Estimates, from a fitted model

Each compound, then its ML-estimated characteristic Debye temperature [K]
Co2FeReO6 = 420
PH4IO4 = 240
Pd0.2Fe0.8Se1.63 (space group P-3m1) = 210
SmSBr = 200
Ba0.765La0.085Ir4As12 (space group Im-3) = 310
Tm2InCo2 = 250
barium ozonide = 220
V0.97Sb1.6Bi0.4 = 220